Learned estimates of DFT results for materials that may not exist.

Crystal  Space group  Case  Method  Surface energy per unit area [J m-2]
Al2PN  I-42d  (102) surface  ML-r2SCAN meta-GGA  1.56